Estimates, from a fitted model

compound | ML-estimated melting point [K]
La₀.₉₆Y₀.₀₄Se₁.₀₀₇O₀.₀₁₅ = 2229
Yb₂Cu = 798
cubic Rb₄SiTe₄ (P4̄3n) = 906
LiZnF₃ = 1024
Li₃Al₃B₄C = 1501
CuAs = 846
TlICl₄ = 409
KCd₂ = 611